compound; space group; functional; d ln M/d ln V
Ta6Co16Si7; Fm-3m; ML-r2SCAN; 3.13
V11C4N2; R-3m; ML-r2SCAN; 8.92
Ca2Mg6Al4Pd3Ru3; Fmm2, no. 42; ML-r2SCAN; 1.98
IrFe4Ge; F-43m, no. 216; ML-r2SCAN; 0.80